Task: estimate the ML-r2SCAN + spin-orbit coupling result for Cs3KRb4Ca8As8 (P4mm).
Answer: r²SCAN energy gap with spin-orbit interaction 1.66 eV

Task: estimate the ML-r2SCAN + spin-orbit coupling result for La3IrCdS7 (Fddd).
Answer: r²SCAN energy gap with spin-orbit interaction 1.17 eV

Task: estimate the ML-r2SCAN + spin-orbit coupling result for RbCaAsCl6 (P312).
Answer: r²SCAN energy gap with spin-orbit interaction 3.74 eV

Q: What does ML-r2SCAN + spin-orbit coupling give for Si10H12BrNO3S (P2_1)?
A: The r²SCAN energy gap with spin-orbit interaction is 3.34 eV.

Task: estimate the ML-r2SCAN + spin-orbit coupling result for RbBa2V5O15 (P2_1).
Answer: r²SCAN energy gap with spin-orbit interaction 3.12 eV

Task: estimate the ML-r2SCAN + spin-orbit coupling result for Hf6TiGeO16 (I-42m).
Answer: r²SCAN energy gap with spin-orbit interaction 3.91 eV

Task: estimate the ML-r2SCAN + spin-orbit coupling result for dipotassium hexafluorotitanate (C2/c).
Answer: r²SCAN energy gap with spin-orbit interaction 5.08 eV

Q: What does ML-r2SCAN + spin-orbit coupling give for B16H22CdN4O8 (P-1)?
A: The r²SCAN energy gap with spin-orbit interaction is 4.89 eV.

Task: estimate the ML-r2SCAN + spin-orbit coupling result for V15SbSi8O56 (R3).
Answer: r²SCAN energy gap with spin-orbit interaction 2.56 eV

Q: What does ML-r2SCAN + spin-orbit coupling give for Sr4CdF10 (Pm)?
A: The r²SCAN energy gap with spin-orbit interaction is 5.53 eV.

Q: What does ML-r2SCAN + spin-orbit coupling give for CaFe5O7F3 (Cmc21)?
A: The r²SCAN energy gap with spin-orbit interaction is 1.67 eV.

Task: estimate the ML-r2SCAN + spin-orbit coupling result for Pb12H14N2O4Cu (P-1).
Answer: r²SCAN energy gap with spin-orbit interaction 1.21 eV

Q: What does ML-r2SCAN + spin-orbit coupling give for Sr3Lu2O6 (I4/mmm)?
A: The r²SCAN energy gap with spin-orbit interaction is 2.99 eV.

Task: estimate the ML-r2SCAN + spin-orbit coupling result for NaCaTiTaO6 (P2_12_12_1).
Answer: r²SCAN energy gap with spin-orbit interaction 3.01 eV

Q: What does ML-r2SCAN + spin-orbit coupling give for K3LiHf2Se6 (C2/m)?
A: The r²SCAN energy gap with spin-orbit interaction is 1.85 eV.

Q: What does ML-r2SCAN + spin-orbit coupling give for Rb4NaF5 (I4)?
A: The r²SCAN energy gap with spin-orbit interaction is 6.36 eV.